ML-HSEsol gives In2TeS2 (I4_1md) an estimated energy gap of 2.58 eV.
ML-HSE gives NiMn2GaO6 (P1) an estimated energy gap of 1.58 eV.
ML-DD-r2SCANH with spin-orbit coupling gives RbK2ScTa2O8 (P-3m1) an estimated energy gap of 7.52 eV.
ML-HSE gives NaCaIrH6 (F-43m) an estimated energy gap of 4.78 eV.
ML-HSE gives Pd2Ni2Sn (C2/c) an estimated energy gap of 0.00 eV.
ML-evGW0 gives SrMg3Zn12S16 (I-43m) an estimated energy gap of 4.11 eV.
ML-HSE06 with spin-orbit coupling gives MgTeGa2P4 (P-1) an estimated energy gap of 1.24 eV.
ML-G0W0 with spin-orbit coupling gives BaSn(LaO3)2 (R-3) an estimated energy gap of 5.87 eV.
ML-HSE gives BaGe2As2 (P42mc) an estimated energy gap of 0.66 eV.
ML-HSE gives Na3TeCl7 (Cm) an estimated energy gap of 3.75 eV.
ML-G0W0 with spin-orbit coupling predicts that Na4HgP2 (R-3m) has an estimated energy gap of 2.04 eV.
ML-HSE predicts that Ba2Ca2Ta2WO12 (P-1) has an estimated energy gap of 4.52 eV.
ML-HSE predicts that InBiP2 (R3m) has an estimated energy gap of 0.46 eV.
ML-HSE predicts that C13H16Te5 (P2_1) has an estimated energy gap of 1.79 eV.
ML-HSE predicts that V3SCl7 (Cm) has an estimated energy gap of 2.45 eV.
ML-HSE predicts that Mg2GeBr6 (P-31m) has an estimated energy gap of 4.06 eV.
ML-HSE gives Cs2PaBF9 (P-3m1) an estimated energy gap of 3.61 eV.
ML-HSE gives K2GeSi6O15 (P-1) an estimated energy gap of 6.52 eV.
ML-HSE gives Y2Fe9Co8 (R-3m) an estimated energy gap of 0.00 eV.
ML-HSE predicts that SrGa18C5ON23 (P1) has an estimated energy gap of 0.81 eV.
ML-HSE predicts that Bi2BeNb2O9 (Cc) has an estimated energy gap of 3.91 eV.
ML-HSE predicts that Sr3TaXeF14 (P-1) has an estimated energy gap of 3.50 eV.
ML-HSE predicts that SrCuSe2 (P4/nmm) has an estimated energy gap of 0.00 eV.
ML-HSE predicts that Ba6Ga3O (P2_1) has an estimated energy gap of 0.00 eV.